Estimates, from a fitted model

compound | ML-estimated band gap [electron volts]
PbSbS₃ | 1.4
Sr₂Zr₀.₀₂Hf₀.₉₈I₂N₂ | 2.4
MgGeLi₀.₀₈N₁.₉₂ | 4.0
Bi₂Br₂SO₁₁ | 3.9
KBa₂CeCl₂O₃ | 3.2
YNi0.04Pd0.96Sb | 0.19
Sn₂Au₂O₇ | 2.3
Na₂Dy₂Zr₃GeS₁₂ | 2.1
V₃.₈As₀.₂H₂O₁₁ | 2.1
Ba₃ZnIrS₆ | 1.5
Nd₄AlSbS₉ | 2.2
CsNb3Te2F12 | 2.2
CuSbPbSe₂.₇₈S₀.₂₂ | 0.9
Sr₃CdI₂Cl₆ | 4.9
SrMo6Se0.32S7.68 | 0.57
Ba₃Er₂P₃.₉₂As₀.₀₈S₁₆ | 3.3